compound  symmetry  system  theory  remark  result
Ti2ZrMo2 (001) surface  I4/mmm  -  ML-RPBE  -  RPBE adsorption energy of H -0.64 eV
CaHfTi3O9  P-6c2  -  ML-r2SCAN meta-GGA  -  static relative permittivity 35.2
Cu2SiGeSb3As  Cc  -  ML-r2SCAN+rVV10  without LO-TO splitting  maximum zone-center phonon frequency (no LO-TO splitting) 353 cm^-1
Pd(001) on Si3N4(10−10) (β-silicon nitride structure)  -  -  ML-r2SCAN+rVV10 with HSE06 band edges  -  n-SBH 4.00 eV
Na4V2O7  P212121  -  ML-r2SCAN+U  -  effective hole mass 16.9 m₀
HgCd2S3  Cc  sulfur-site fluorine (FS)  an ML model of the study of a defect (r2SCAN+rVV10, against HSE06's band edges)  further charges may be stable  energy of formation of the defect with the Fermi energy at the gap centre, in the growth limit that favours it 0.58 eV
Pb (111)/C-ended ζ-Fe2N-type W2C (110)  -  -  ML-r2SCAN+rVV10  this method failed a lab check  work of separation (WoS) 1.38 J m-2
ScHfWO6 (110) surface  P42nm  -  ML-r2SCAN meta-GGA  -  ionisation energy 4.85 eV